Learned estimates of DFT results (not simulated directly).

At the ML-r2SCAN+rVV10 with HSE06 band edges level, L12 NbRh3(111) on rhombohedral LaSb5O12(10-14) (remark: this method failed a lab check) shows a Schottky barrier to the conduction band of 1.49 eV.